Approximate values: calculated results with some random noise added.

Q: What is the approximate r2SCAN meta-GGA solute–vacancy binding energy E_b (E_b > 0 for attraction) for diffusion of the Nb_W-V_W complex in W (tungsten)? A: about 0.00 eV.
Using approximate r2SCAN meta-GGA, we find that the solute–vacancy binding energy E_b (E_b > 0 for attraction) for diffusion of the Ru_Au-V_Au complex in Au (gold) is 0.08 eV.
The value we adopt for the approximate r2SCAN meta-GGA solute–vacancy binding energy E_b (E_b > 0 for attraction) of diffusion of the Au_Pt-V_Pt complex in Pt (platinum) is about -0.03 eV.
Turning to diffusion of the Sn_Au-V_Au complex in Au (gold), the approximate r2SCAN meta-GGA solute–vacancy binding energy E_b (E_b > 0 for attraction) amounts to about 0.22 eV.
The approximate r2SCAN meta-GGA functional places the solute–vacancy binding energy E_b (E_b > 0 for attraction) for diffusion of the Al_Ir-V_Ir complex in Ir (iridium) at -0.06 eV.
